Estimated by a model fitted to DFT

Compound; System; Method; Binding energy for Ga_C(0) + O_C(+1) → Ga_C–O_C(+1) [eV]
diamond (C); O on the C sublattice immediately neighbouring the Ga_C substitutional defect; ML-predicted HSE06; 4.54